A fitted model's guesses for materials that may not exist (not simulated directly).

Calculations on Nb on Ti's site in TiO2 in I41/amd with ML-r2SCAN with HSE06 band edges (remark: further charges may be stable) yield a (0/+) donor level above the valence band of 3.65 eV. Calculations on the (105) intermetallic Li2CuSn2 surface in I41/amd with ML-DFT-r2SCAN yield a vacuum work function of 3.88 eV. Calculations on GdSi2/AlAs(001) with ML-DFT-r2SCAN yield a specific interfacial energy of -0.20 J m⁻². With ML-DFT-r2SCAN, we obtain for intermetallic ScFeAl4Ga2 in P4/mmm a predicted VBM–CBM gap of 0.00 eV. With ML-DFT-r2SCAN, we obtain for the Va_O^{×} defect in Si2Rh7O18 in Cm (under oxygen-rich conditions) a formation energy E_f of 1.86 eV. Calculations on amorphous Lu2Ti2O7/GaN with ML-r2SCAN with hybrid band edges (remark: a learned potential made the glass; this method failed a lab check) yield a conduction band offset (Lu2Ti2O7 relative to GaN) of 1.02 eV. Calculations on Ca and Mg on each other's sites in MgCa2O3 in Cmc21 (charge: 0) with ML-DFT-r2SCAN yield an antisite pair formation energy (nearby sites) of 0.95 eV. Calculations on C22H42Si2 in P-1 with ML-DFT-r2SCAN yield an electronic part of the relative permittivity (εel) of 2.56. With ML-DFT-r2SCAN, we obtain for CuAl2 on Ge(111) a specific interfacial energy of 0.79 J m⁻². With ML-r2SCAN+rVV10, we obtain for SnGeTe glass (atomic ratio Sn:Ge:Te = 13:19:68) (remark: a learned potential made the glass) a density ρ of 5.68 g/cc. With ML-r2SCAN+rVV10 with HSE06 band edges, we obtain for a film of Ag2BaSnS4(010) on BaSiO3(001) a barrier height for holes going from Ag2BaSnS4 to BaSiO3 of 2.54 eV. With ML-DFT-r2SCAN, we obtain for LuB2 on CdZnTe2(001) a specific interfacial energy of 0.78 J m⁻².